Surrogate-model predictions

diamond, Nb_C + V_C complex, q = -1 by ML-HSE06 -> migration energy 9.15 eV
monoclinic ZrO2, As on Zr moving with a neighbouring V_Zr with charge -3 by ML-estimated r2SCAN -> kinetic barrier to long-range diffusion 3.2 eV